- Co(0001) on LaGaO3(100) (orthorhombic perovskite structure): ML-r²SCAN+rVV10 with HSE06 band edges electron injection barrier 1.98 eV